# Neural-network predictions for materials that may not exist (not simulated directly)

| Formula | Space group | System | Method | Remark | Result |
|---|---|---|---|---|---|
| Ba2InO3Br | P4/nmm | (001) surface | ML-DFT (r2SCAN) | - | surface energy 0.05 J/m2 |
| Ba2YSbO6 | I4/m | neutral O vacancy, O-rich | ML-DFT (r2SCAN) | - | formation energy 4.87 eV |
| CuVO<sub>4</sub> | #74 | (001) surface | ML-r2SCAN+U+rVV10 | - | ionization energy 8.13 eV |
| Pmn2<sub>1</sub> Cu<sub>2</sub>CdSiS<sub>4</sub> (110) covered by P4<sub>2</sub>/mnm CoF<sub>2</sub> (110), lattice match 2 | - | - | ML-r2SCAN+rVV10 with HSE06 band edges | - | valence offset (film less substrate) -1.88 eV |
| sodium selenide | #225 | H<sub>i</sub>, at the defect's most favorable μ limit | ML-r2SCAN+rVV10 with HSE06 band edges | further charges may be stable | formation energy with Fermi level in mid gap 1.82 eV |
| Ca2Mg4NiS7 | R-3m | - | ML-r2SCAN+rVV10 | - | estimated band gap 1.75 eV |
| Ba5In5Si2Ge3F5 | I4/mmm | - | ML-r2SCAN+rVV10 | - | shear modulus 27.7 GPa |
| C<sub>27</sub>H<sub>34</sub>N<sub>6</sub>RuSi<sub>3</sub> | #146 | - | ML-DFT (r2SCAN) | - | shear modulus 4.02 GPa |
| TaCoGe | #194 | (11-24) surface | ML-DFT (r2SCAN) | - | work function 4.43 eV |
| Ni2Al6O5(BO3)4 | Cm | - | ML-r2SCAN+U | - | formation energy -2.86 eV/atom |
| As (01-12)/SnS monolayer contact | - | - | ML-r2SCAN+rVV10 | - | unrelaxed work of separation 0.41 J/m² |
| CoSi<sub>2</sub> (111)/phosphorene monolayer contact | - | - | ML-r2SCAN+rVV10 | - | unrelaxed work of separation 1.28 J/m² |